Output of a DFT surrogate for real and hypothetical materials.

When the interface of AgNbO₃ with K₀.₅Na₀.₅NbO₃ (substrate: SrSnO₃(001)) is calculated with an ML model of a dielectric-dependent hybrid + SOC (remark: this method failed a lab check), the electron barrier from the first layer into the second is 0.1 eV. When the dilute limit of Ti doping in As (space group R-3m) is calculated with ML-r²SCAN+rVV10, the heat of solution from its element is -0.3 eV.